Estimated by a model fitted to DFT

GaN, complex formed by a niobium atom occupying a gallium lattice site and an oxygen atom occupying a nitrogen lattice site by estimated HSE06 (remark: shallow levels aren't counted) => (+/2+) defect level above the top of the valence band 1.94 eV
monoclinic HfO2 (P21/c), Si on O's site next to interstitial F by estimated HSE06 (remark: shallow levels aren't counted) => (0/+) defect level above the top of the valence band 3.27 eV
α-quartz SiO2 (#154), complex formed by a nitrogen atom occupying an oxygen lattice site and a tellurium atom occupying an oxygen lattice site by ML-estimated HSE06 (remark: shallow levels aren't counted) => (2+/3+) defect level above the top of the valence band 0.28 eV
rutile SnO2 (P42/mnm), Na on Sn's site next to Sb on Sn's site by surrogate HSE06 (remark: shallow levels aren't counted) => (2−/−) defect level above the top of the valence band 1.32 eV
monoclinic Ga2O3, complex formed by a silver atom occupying a gallium lattice site and fluorine in an interstitial position by ML-HSE06 (remark: shallow levels aren't counted) => (2−/−) defect level above the top of the valence band 2.2 eV
Si, complex formed by chlorine in an interstitial position and potassium in an interstitial position by ML-predicted HSE06 (remark: shallow levels aren't counted) => (0/+) defect level above the top of the valence band 0.91 eV
sapphire (Al2O3), complex formed by a boron atom occupying an aluminum lattice site and an antimony atom occupying an aluminum lattice site by surrogate HSE06 (remark: shallow levels aren't counted) => (4−/2−) defect level above the top of the valence band 7.65 eV
GaP, complex formed by a beryllium atom occupying a gallium lattice site and a niobium atom occupying a gallium lattice site by ML-predicted HSE06 (remark: shallow levels aren't counted) => (0/+) defect level above the top of the valence band 0.88 eV
2H-WS2 (#194), complex formed by a fluorine atom occupying a sulfur lattice site and a tungsten vacancy by surrogate HSE06 (remark: shallow levels aren't counted) => acceptor ionization energy (−/0) 0.3 eV
4H-SiC (#186), complex formed by a beryllium atom occupying a silicon lattice site and a nitrogen atom occupying a silicon lattice site by surrogate HSE06 (remark: shallow levels aren't counted) => (0/+) defect level above the top of the valence band 0.02 eV
InGaZnO4 (P2/m), Ga on In's site next to a vacancy of Zn, an ordered alloy by ML-estimated HSE06 (remark: shallow levels aren't counted) => (+/2+) defect level above the top of the valence band 0.18 eV
A-type La2O3, complex formed by a bromine atom occupying an oxygen lattice site and an oxygen vacancy by surrogate HSE06 (remark: shallow levels aren't counted) => (3−/−) defect level above the top of the valence band 4.98 eV
ZrSiO4 (#141), complex formed by a strontium atom occupying a silicon lattice site and hydrogen in an interstitial position by ML-estimated HSE06 (remark: shallow levels aren't counted) => acceptor ionization energy (−/0) 1.87 eV
AlN, complex formed by a magnesium atom occupying an aluminum lattice site and a native nitrogen interstitial by ML-predicted HSE06 (remark: shallow levels aren't counted) => (0/+) defect level above the top of the valence band 1.11 eV
zincblende SiGe (#216), complex formed by a beryllium atom occupying a silicon lattice site and a chromium atom occupying a germanium lattice site, an ordered alloy by ML-HSE06 (remark: shallow levels aren't counted) => (2−/0) defect level above the top of the valence band 0.78 eV
BN (F-43m), Fe on B's site next to interstitial C by ML-predicted HSE06 (remark: shallow levels aren't counted) => acceptor ionization energy (−/0) 3.62 eV